A fitted model's guesses for real and hypothetical materials (not simulated directly).

ML-r²SCAN gives Ta2LaBa4GeO12 [P-1] a conduction-band effective mass of 1.47 mₑ.
ML-RPBE predicts that the (100) surface of W4MnCu [P4/mcc] has a RPBE ΔE_ads(*H) of -0.71 eV.
ML-r²SCAN with HSE06 band edges gives PtSn on 4H-SiC(0001) (remark: this method failed a lab check) an n-type Schottky barrier of 1.69 eV.
ML-r²SCAN gives chromium in tantalum at 800 K a ΔG_seg (bulk → GB) of -0.61 eV.